Estimates for ideal, clean interfaces

ML-predicted r2SCAN+rVV10 predicts that Cmcm SrSn(010) on Cmcm Zr3AlN(010) has a work of separation of 1.7 J/m².
ML-predicted r2SCAN+rVV10 predicts that ZrTe(112̄0) (P6̄m2)/RbAlF₄(100) (P4/mbm) (remark: this method failed a lab check: work of separation) has a work of separation of 0.8 J/m².
ML-predicted r2SCAN+rVV10 predicts that P-3m1 Ta2C(01-11) on R-3m RbHoSe2(11-20) (remark: this method failed a lab check: work of separation) has a work of separation of 1.4 J/m².
ML-predicted r2SCAN+rVV10 gives Zr₂Ni(110) (I4/mcm)/SnTe(111) (Fm3̄m) (remark: this method failed a lab check: work of separation) a work of separation of 2.6 J/m².
ML-predicted r2SCAN+rVV10 gives Bi(011̄2) (R3̄m)/BeO(112̄0) (P6₃mc) (remark: this method failed a lab check: work of separation) a work of separation of 0.3 J/m².
ML-predicted r2SCAN+rVV10 gives KErS₂(0001) (R3̄m)/Sr₃As₄(010) (Fdd2) a work of separation of 0.6 J/m².
ML-predicted r2SCAN+rVV10 predicts that Fm-3m Co2MnSi(111) on P4mm PbTiO3(100) (remark: this method failed a lab check: work of separation) has a work of separation of 2.1 J/m².
ML-predicted r2SCAN+rVV10 gives TmIn₃(111) (Pm3̄m)/ThTe(111) (Pm3̄m) a work of separation of 1.9 J/m².
ML-predicted r2SCAN+rVV10 gives Al(110) (Fm3̄m)/MgS(100) (Fm3̄m) (remark: this method failed a lab check: work of separation) a work of separation of 0.4 J/m².
ML-predicted r2SCAN+rVV10 gives Cmcm ZrTe5(010) on Immm K2PtS2(011) (remark: this method failed a lab check: work of separation) a work of separation of 0.3 J/m².
ML-predicted r2SCAN+rVV10 predicts that NdHg(100) (Pm3̄m)/ZrN(100) (Fm3̄m) has a work of separation of 1.9 J/m².
ML-predicted r2SCAN+rVV10 predicts that P63/mmc TiSe(10-10) on Pmn21 Te2SO7(110) (remark: this method failed a lab check: work of separation) has a work of separation of 0.7 J/m².
ML-predicted r2SCAN+rVV10 predicts that Bi(011̄2) (R3̄m)/BaTe₂(100) (I4/mcm) (remark: this method failed a lab check: work of separation) has a work of separation of 0.5 J/m².
ML-predicted r2SCAN+rVV10 gives Cu₃Au(100) (Pm3̄m)/WC(101̄1) (P6̄m2) a work of separation of 3.7 J/m².
ML-predicted r2SCAN+rVV10 predicts that IrO₂(110) (P4₂/mnm)/VIr₃(111) (Pm3̄m) has a work of separation of 2.9 J/m².
ML-predicted r2SCAN+rVV10 predicts that NbSb₂(001) (C2/m)/BaPbO₃(121) (Imma) (remark: this method failed a lab check: work of separation) has a work of separation of 4.2 J/m².
ML-predicted r2SCAN+rVV10 predicts that anti-CdI2-type Nb₂C(011̄2) covered by AgMg(110) (remark: this method has passed no lab check, and failed one on pairs that react) has a work of separation of 2.2 J/m².
ML-predicted r2SCAN+rVV10 predicts that NbAs(001) (I4₁md)/AlInN₂(110) (Pmc2₁) [wurtzite (10-10)] (remark: this method failed a lab check: work of separation) has a work of separation of 3 J/m².
ML-predicted r2SCAN+rVV10 predicts that DyH₂(111) (Fm3̄m)/NbC(100) (Fm3̄m) has a work of separation of 2 J/m².
ML-predicted r2SCAN+rVV10 predicts that PtIn₂(111) (Fm3̄m)/Th₂N₂Te(101) (I4/mmm) (remark: this method failed a lab check: work of separation) has a work of separation of 1 J/m².
ML-predicted r2SCAN+rVV10 gives PtSb(101̄1) (P6₃/mmc)/IrO₂(110) (P4₂/mnm) a work of separation of 1.9 J/m².
ML-predicted r2SCAN+rVV10 predicts that NaTmS₂(101̄4) (R3̄m)/CdF₂(110) (Fm3̄m) has a work of separation of 1.3 J/m².
ML-predicted r2SCAN+rVV10 predicts that HfB₂(101̄1) (P6/mmm)/PbTiO₃(100) (P4mm) (remark: this method failed a lab check: work of separation) has a work of separation of 2 J/m².
ML-predicted r2SCAN+rVV10 gives V₃B₂(201) (P4/mbm)/Sc₅Si₃(101̄0) (P6₃/mcm) a work of separation of 4.2 J/m².
ML-predicted r2SCAN+rVV10 predicts that NaMgF₃(101) (Pnma)/Sr₂ZnN₂(001) (I4/mmm) has a work of separation of 1.8 J/m².
ML-predicted r2SCAN+rVV10 gives Co₂Al₉(101) (P2₁/c)/ThIr₅(101̄0) (P6/mmm) a work of separation of 4.4 J/m².
ML-predicted r2SCAN+rVV10 predicts that Ru(101̄0) (P6₃/mmc)/SrNb₄O₆(001) (P4/mmm) has a work of separation of 2.5 J/m².
ML-predicted r2SCAN+rVV10 predicts that ZrAl₃(001) (I4/mmm)/Zr₅Te₄(100) (I4/m) has a work of separation of 0.9 J/m².
ML-predicted r2SCAN+rVV10 gives TiSi(001) (Pnma)/Ni₂In₃(0001) (P3̄m1) a work of separation of 2 J/m².
ML-predicted r2SCAN+rVV10 predicts that V₃Si(110) (Pm3̄n)/HoMg(110) (Pm3̄m) has a work of separation of 3.1 J/m².
ML-predicted r2SCAN+rVV10 predicts that BaMoO₃(110) (Pm3̄m)/YPt₃(110) (Pm3̄m) has a work of separation of 2.7 J/m².
ML-predicted r2SCAN+rVV10 predicts that Na₂Te(111) (Fm3̄m)/Sn₂S₃(001) (Pnma) has a work of separation of 0.3 J/m².